B21H23C3 (P-1) | ML-r²SCAN+rVV10 | estimated volumetric deformation potential of the energy gap: 0.79 eV
Pnnm FeAs2(010)/R-3 MgTiO3(01-12), lattice match 2 | ML-r²SCAN+rVV10 with HSE06 band edges | conduction band step from the substrate to the film: -1.15 eV
Zr4WC5 (I41/amd) | ML-r²SCAN | cell volume per atom: 12.4 Å^3/atom
NiGeBi4S8 (P1) | ML-r²SCAN | density-of-states mass md* for holes: 3.08 mₑ